ML-DFT-r2SCAN predicts that Na2Lu4Hf9ON16 (Cm) has an optical dielectric constant calculated with r2SCAN of 7.3.
ML-DFT-HSE06 predicts that Y3TiO6 (P21/c) has an ε_inf of 4.1.
ML-r²SCAN, quasi-harmonic to first order gives NbPd3 (I4/mmm) an average linear CTE at 300 K (r2SCAN) of 10 ppm/K.
ML-r²SCAN+rVV10 predicts that the (001) surface of CsNaTe (P4/nmm) has an ionization energy of 3.0 eV.